A fitted model's guesses for materials that may not exist (not simulated directly)

a stack with Sr oxide between amorphous SiO2 and amorphous HfO2 at a coverage of 10.9×10¹⁴ cations/cm² was studied in ML-r²SCAN (remark: a learned potential made the glass; this method failed a lab check; the HfO2 is largely crystalline), where its shift in threshold voltage equals -1.148 V.
the amorphous SiO2/HfO2 interface modified by an oxide layer of 75 at.% Dy and 25 at.% Ag on a cation basis was studied in ML-r²SCAN (remark: a learned potential made the glass; this method failed a lab check; the HfO2 is largely crystalline), where its shift in threshold voltage equals -0.685 V.
Within ML-r²SCAN, the amorphous SiO2/HfO2 interface modified by an oxide layer of 75 at.% Nb and 25 at.% Ce on a cation basis (remark: a learned potential made the glass; this method failed a lab check; the HfO2 is largely crystalline) is found to have a shift in threshold voltage of -0.384 V.
Within ML-r²SCAN, a stack with Tb oxide between amorphous SiO2 and amorphous HfO2 at a coverage of 3.6×10¹⁴ cations/cm² (remark: a learned potential made the glass; this method failed a lab check; the HfO2 is largely crystalline) is found to have a shift in threshold voltage of -0.410 V.
Within ML-r²SCAN, the amorphous SiO2/HfO2 interface modified by an oxide layer of 75 at.% Sc and 25 at.% Ge on a cation basis (remark: a learned potential made the glass; this method failed a lab check; the HfO2 is largely crystalline) is found to have a shift in threshold voltage of -0.119 V.
the amorphous SiO2/HfO2 interface modified by an oxide layer of 75 at.% Dy and 25 at.% In on a cation basis was studied in ML-r²SCAN (remark: a learned potential made the glass; this method failed a lab check; the HfO2 is largely crystalline), where its shift in threshold voltage equals -0.316 V.
the amorphous SiO2/HfO2 interface modified by an oxide layer of 75 at.% Nd and 25 at.% Ba on a cation basis was studied in ML-r²SCAN (remark: a learned potential made the glass; this method failed a lab check; the HfO2 is largely crystalline), where its shift in threshold voltage equals -0.848 V.
the amorphous SiO2/HfO2 interface modified by an oxide layer of 75 at.% C and 25 at.% B on a cation basis was studied in ML-r²SCAN (remark: a learned potential made the glass; this method failed a lab check; the HfO2 is largely crystalline), where its shift in threshold voltage equals -0.520 V.
Within ML-r²SCAN, the amorphous SiO2/HfO2 interface modified by an oxide layer of 50 at.% Nb and 50 at.% Ta on a cation basis (remark: a learned potential made the glass; this method failed a lab check; the HfO2 is largely crystalline) is found to have a shift in threshold voltage of -0.224 V.
Within ML-r²SCAN, a stack with Nb oxide between amorphous SiO2 and amorphous HfO2 at a coverage of 10.9×10¹⁴ cations/cm² (remark: a learned potential made the glass; this method failed a lab check; the HfO2 is largely crystalline) is found to have a shift in threshold voltage of -0.238 V.
Within ML-r²SCAN, the amorphous SiO2/HfO2 interface modified by an oxide layer of 75 at.% Al and 25 at.% Ge on a cation basis (remark: a learned potential made the glass; this method failed a lab check; the HfO2 is largely crystalline) is found to have a shift in threshold voltage of 0.176 V.
the amorphous SiO2/HfO2 interface modified by an oxide layer of 75 at.% Pr and 25 at.% Mg on a cation basis was studied in ML-r²SCAN (remark: a learned potential made the glass; this method failed a lab check; the HfO2 is largely crystalline), where its shift in threshold voltage equals -0.567 V.
amorphous SiO2/HfO2 with an oxide layer of 75% Ta and 25% Pm was studied in ML-r²SCAN (remark: a learned potential made the glass; this method failed a lab check; the HfO2 is largely crystalline), where its shift in threshold voltage equals -0.214 V.
Within ML-r²SCAN, the amorphous SiO2/HfO2 interface modified by an oxide layer of 75 at.% Th and 25 at.% Gd on a cation basis (remark: a learned potential made the glass; this method failed a lab check; the HfO2 is largely crystalline) is found to have a shift in threshold voltage of -0.398 V.
the amorphous SiO2/HfO2 interface modified by an oxide layer of 75 at.% U and 25 at.% La on a cation basis was studied in ML-r²SCAN (remark: a learned potential made the glass; this method failed a lab check; the HfO2 is largely crystalline), where its shift in threshold voltage equals -0.266 V.
Within ML-r²SCAN, the amorphous SiO2/HfO2 interface modified by an oxide layer of 75 at.% V and 25 at.% Rb on a cation basis (remark: a learned potential made the glass; this method failed a lab check; the HfO2 is largely crystalline) is found to have a shift in threshold voltage of -0.885 V.
the amorphous SiO2/HfO2 interface modified by an oxide layer of 75 at.% Rb and 25 at.% Mo on a cation basis was studied in ML-r²SCAN (remark: a learned potential made the glass; this method failed a lab check; the HfO2 is largely crystalline), where its shift in threshold voltage equals -1.651 V.
Within ML-r²SCAN, amorphous SiO2/HfO2 with an oxide layer of 75% Be and 25% Sr (remark: a learned potential made the glass; this method failed a lab check; the HfO2 is largely crystalline) is found to have a shift in threshold voltage of -0.315 V.
Within ML-r²SCAN, amorphous SiO2/HfO2 with an oxide layer of 75% Ti and 25% B (remark: a learned potential made the glass; this method failed a lab check; the HfO2 is largely crystalline) is found to have a shift in threshold voltage of -0.097 V.
the amorphous SiO2/HfO2 interface modified by an oxide layer of 50 at.% P and 50 at.% Zr on a cation basis was studied in ML-r²SCAN (remark: a learned potential made the glass; this method failed a lab check; the HfO2 is largely crystalline), where its shift in threshold voltage equals -0.293 V.
Within ML-r²SCAN, amorphous SiO2/HfO2 with an oxide layer of U (remark: a learned potential made the glass; this method failed a lab check; the HfO2 is largely crystalline) is found to have a shift in threshold voltage of -0.257 V.
the amorphous SiO2/HfO2 interface modified by an oxide layer of 75 at.% Ga and 25 at.% Ca on a cation basis was studied in ML-r²SCAN (remark: a learned potential made the glass; this method failed a lab check; the HfO2 is largely crystalline), where its shift in threshold voltage equals -0.215 V.
the amorphous SiO2/HfO2 interface modified by an oxide layer of 75 at.% Pb and 25 at.% Mg on a cation basis was studied in ML-r²SCAN (remark: a learned potential made the glass; this method failed a lab check; the HfO2 is largely crystalline), where its shift in threshold voltage equals -0.817 V.
the amorphous SiO2/HfO2 interface modified by an oxide layer of 75 at.% W and 25 at.% Sm on a cation basis was studied in ML-r²SCAN (remark: a learned potential made the glass; this method failed a lab check; the HfO2 is largely crystalline), where its shift in threshold voltage equals -0.257 V.